{"formula": "orthorhombic O2PtRb3", "sg": "Cmcm, no. 63", "xc": "ML-HSE06 hybrid DFT", "optical dielectric constant": 3.5}
{"formula": "Li3BiS3", "sg": "Pna21", "xc": "ML-r2SCAN meta-GGA", "optical dielectric constant": 5.1}
{"formula": "monoclinic O6SeSr3", "sg": "P21/c, no. 14", "xc": "ML-HSE06 hybrid DFT", "optical dielectric constant": 3.4}
{"formula": "monoclinic AtBr2Gd", "sg": "C2/m, no. 12", "xc": "ML-HSE06 hybrid DFT", "optical dielectric constant": 3.7}
{"formula": "orthorhombic Mg2O3Sr", "sg": "Immm, no. 71", "xc": "ML-HSE06 hybrid DFT", "optical dielectric constant": 3.2}
{"formula": "YSi3N5", "sg": "P212121", "xc": "ML-HSE06 hybrid DFT", "optical dielectric constant": 4.5}
{"formula": "monoclinic Al4In6Li10Se15Te5", "sg": "C2, no. 5", "xc": "ML-r2SCAN and r2SCAN+rVV10", "optical dielectric constant": 5.4}
{"formula": "Ra3Ga4O9", "sg": "Cmm2", "xc": "ML-r2SCAN0", "optical dielectric constant": 3.1}
{"formula": "Tl8NaAg7Bi8Cl40", "sg": "C2", "xc": "ML-r2SCAN meta-GGA", "electronic dielectric permittivity ε_el (r2SCAN meta-GGA)": 4.0}
{"formula": "monoclinic Cl8PbSr3", "sg": "P21, no. 4", "xc": "ML-r2SCAN meta-GGA", "electronic dielectric permittivity ε_el (r2SCAN meta-GGA)": 3.2}
{"formula": "triclinic F31Hg3Pd2Sc3Zr2", "sg": "P-1, no. 2", "xc": "ML-r2SCAN meta-GGA", "electronic dielectric permittivity ε_el (r2SCAN meta-GGA)": 2.8}
{"formula": "monoclinic Ba2S4Si", "sg": "P21, no. 4", "xc": "ML-r2SCANh", "optical dielectric constant": 4.3}
{"formula": "Cu8InGa7O16", "sg": "C2/m", "xc": "ML-HSE06 hybrid DFT", "optical dielectric constant": 4.7}
{"formula": "monoclinic GeNOY", "sg": "C2/m, no. 12", "xc": "ML-r2SCAN and HSE06", "optical dielectric constant": 6.1}
{"formula": "triclinic LiNbO5Si", "sg": "P1, no. 1", "xc": "ML-HSE06 hybrid DFT", "optical dielectric constant": 3.5}
{"formula": "Se17N18", "sg": "R3", "xc": "ML-r2SCAN meta-GGA", "electronic dielectric permittivity ε_el (r2SCAN meta-GGA)": 4.8}
{"formula": "monoclinic K3Mg12TcTe16", "sg": "C2, no. 5", "xc": "ML-HSE06, on the structure from r2SCAN+rVV10", "optical dielectric constant": 5.3}
{"formula": "orthorhombic Ca9O25Si6Tl4Zr", "sg": "Cmc21, no. 36", "xc": "ML-r2SCANh", "optical dielectric constant": 3.3}
{"formula": "orthorhombic ILi", "sg": "Cmcm, no. 63", "xc": "ML-HSE06 hybrid DFT", "optical dielectric constant": 3.6}
{"formula": "Rb2K2ZnP2", "sg": "R-3m", "xc": "ML-r2SCAN meta-GGA", "electronic dielectric permittivity ε_el (r2SCAN meta-GGA)": 4.3}
{"formula": "monoclinic AlCdNaS4Sr", "sg": "Pc, no. 7", "xc": "ML-HSE06 hybrid DFT", "optical dielectric constant": 4.2}
{"formula": "tetragonal CuK2O7P2", "sg": "P-421m, no. 113", "xc": "ML-r2SCAN meta-GGA", "optical dielectric constant": 2.6}
{"formula": "orthorhombic CuS3SnY", "sg": "Ama2, no. 40", "xc": "ML-r2SCAN meta-GGA", "electronic dielectric permittivity ε_el (r2SCAN meta-GGA)": 9}
{"formula": "monoclinic Rb2Se4Te", "sg": "C2/m, no. 12", "xc": "ML-HSE06, on the structure from r2SCANh", "ion-clamped dielectric constant from the HSE06 hybrid functional": 6.7}